Surrogate-model predictions for possibly hypothetical materials (not calculations).

When Ga4HfRe in Cmmm is calculated with ML-DFT-r2SCAN, the compression modulus is 140 GPa.